# Estimates from a network trained on simulations for real and hypothetical materials

With ML-r2SCAN, we obtain for Ba3SrSn2O6 (space group P-3m1) an electron density-of-states effective mass of 1.48 m0.
Calculations on Cs6H4Se (space group Cmcm) with ML-r2SCAN+rVV10 yield an electron density-of-states effective mass of 1.43 m0.
With ML-r2SCAN, we obtain for AsSbGe2O8 (space group I-4m2) an electron density-of-states effective mass of 1.45 m0.
With ML-r2SCAN+rVV10, we obtain for BeZn2Se3 (space group Cc) an electron density-of-states effective mass of 0.182 m0.
Calculations on LuN (space group P213) with ML-r2SCAN yield an electron density-of-states effective mass of 1.24 m0.
Calculations on NaEuO2 (space group P6_3/mmc) with ML-r2SCAN yield an electron density-of-states effective mass of 9.4 m0.
Calculations on V4SnPbO14 (space group Pnc2) with ML-r2SCAN yield an electron density-of-states effective mass of 2.7 m0.
With ML-r2SCAN+rVV10, we obtain for C14H10Ga2O6 (space group P2_1/c) an electron density-of-states effective mass of 6.3 m0.
Calculations on Zn15OsO16 (space group P-4m2) with ML-r2SCAN yield an electron density-of-states effective mass of 0.213 m0.
With ML-r2SCAN, we obtain for CsRb3Ca2As4O12 (space group P-4m2) an electron density-of-states effective mass of 1.21 m0.
With ML-r2SCAN, we obtain for Ni3ZnO4 (space group Pm-3m) an electron density-of-states effective mass of 0.45 m0.
With ML-r2SCAN+U, we obtain for RbMnAsO3F3 (space group P2_1/c) an electron density-of-states effective mass of 9.6 m0.
With ML-r2SCAN+rVV10, we obtain for CaMoO4 (space group C2/c) an electron density-of-states effective mass of 4.1 m0.
Calculations on V2NiGeSe4 (space group P1) with ML-r2SCAN yield an electron density-of-states effective mass of 3.7 m0.
Calculations on Se12H10Tm2O16 (space group P-1) with ML-r2SCAN+rVV10 yield an electron density-of-states effective mass of 3.5 m0.
Calculations on Cs3InI4 (space group Cmmm) with ML-r2SCAN+rVV10 yield an electron density-of-states effective mass of 0.95 m0.
Calculations on Li3Ni4O8 (space group P21/c) with ML-r2SCAN+U yield an electron density-of-states effective mass of 3.5 m0.
With ML-r2SCAN+rVV10, we obtain for K6H4Te (space group Cmcm) an electron density-of-states effective mass of 1.48 m0.
With ML-r2SCAN, we obtain for CdAl2Se4 (space group I-4) an electron density-of-states effective mass of 0.209 m0.
Calculations on TiTaF7 (space group P2_1) with ML-r2SCAN+U yield an electron density-of-states effective mass of 7.0 m0.
Calculations on RbCeSb6P14Pd9S6 (space group C2/c) with ML-r2SCAN+rVV10 yield an electron density-of-states effective mass of 0.77 m0.
Calculations on YGeF5 (space group Immm) with ML-r2SCAN yield an electron density-of-states effective mass of 1.76 m0.
With ML-r2SCAN+U, we obtain for BaCr3(P2O7)2 (space group P2_1/c) an electron density-of-states effective mass of 15.9 m0.
With ML-r2SCAN, we obtain for Mn2SbPN4 (space group P-1) an electron density-of-states effective mass of 1.60 m0.
Calculations on Y3SeCl7 (space group P3m1) with ML-r2SCAN+rVV10 yield an electron density-of-states effective mass of 2.8 m0.
Calculations on Ca4Mg[Fe4O6(OH)6](CO3)2 (space group C2/m) with ML-r2SCAN+rVV10 yield an electron density-of-states effective mass of 7.2 m0.
Calculations on PbIn2S4 (space group Fdd2) with ML-r2SCAN yield an electron density-of-states effective mass of 1.90 m0.
With ML-r2SCAN+rVV10, we obtain for In2GeSe5 (space group Pnma) an electron density-of-states effective mass of 0.242 m0.
Calculations on Na2CeCaF8 (space group P-1) with ML-r2SCAN+U yield an electron density-of-states effective mass of 37 m0.
Calculations on Ba3SrAg2Sb2O2 (space group C2) with ML-r2SCAN+rVV10 yield an electron density-of-states effective mass of 0.75 m0.
Calculations on C11H9F2N3O5 (space group P-1) with ML-r2SCAN+rVV10 yield an electron density-of-states effective mass of 8.2 m0.
Calculations on Fr2MnBr6 (space group Fm-3m) with ML-r2SCAN+U+rVV10 yield an electron density-of-states effective mass of 1.71 m0.